Output of a DFT surrogate for possibly hypothetical materials (not simulated directly).

Q: What does ML-r2SCAN+rVV10 with HSE06 band edges give for Na_Cd in tetragonal Cd3MnTe4 [#115] (in the growth environment that most promotes this defect) (remark: further charges may be stable)?
A: The formation energy (E_F = E_g/2) is 0.3 eV.

Task: estimate the ML-HSE06 + SOC result for the AlAs1−xPx (x = 0.4375)/GaAs heterojunction, pseudomorphic on ZnSe0.875Te0.125(001) (remark: this method failed a lab check).
Answer: valence band offset ΔE_v (positive if lower in GaAs) -0.7 eV

Task: estimate the ML-r2SCAN+rVV10 with HSE06 band edges result for P63/mmc Na3P(10-10) on P63/mmc MoTe2(0001).
Answer: valence band offset ΔE_v (positive if lower in MoTe2) 0.6 eV

Q: What does ML-r2SCAN give for Sr2Rh4GaGe3 [P-4m2]?
A: The plasma frequency is 4.0 eV.

Q: What does ML-r2SCAN+rVV10 give for hexagonal Ta2GaC(0001) grown on orthorhombic Nb2B3(010), lattice match 3 (remark: this method failed a lab check)?
A: The W_sep is 4.9 J/m2.

Q: What does ML-r2SCAN give for tetragonal WNaPO6 [#102]?
A: The clamped-ion permittivity ε_∞ computed with the r2SCAN functional is 4.2.

Task: estimate the ML-r2SCAN result for cubic Co9ZrLaLi [#216].
Answer: electron-phonon resistivity at 300 K 60 μΩ cm

Task: estimate the ML-r2SCAN result for tetragonal Ti2Br [#139] (remark: without LO-TO splitting).
Answer: highest-frequency Γ mode without LO–TO splitting 310 1/cm

Task: estimate the ML-r2SCAN with HSE06 band edges result for an YSn3/GaN(000-1) Schottky contact (remark: this method failed a lab check).
Answer: electron injection barrier 0.5 eV

Q: What does ML-r2SCAN+rVV10 with HSE06 band edges give for the full-Heusler Co2FeAl(100)/MgSnAs2(110) (I-42d) contact (remark: this method failed a lab check)?
A: The electron injection barrier is 0.3 eV.

Q: What does ML-r2SCAN give for a MoB/SiGe(110) Schottky contact?
A: The energy per unit interface area is 1.5 J/m2.

Task: estimate the ML-HSE06 result for KRb4Al2CuP4 [P-1].
Answer: estimated band-gap energy 1.8 eV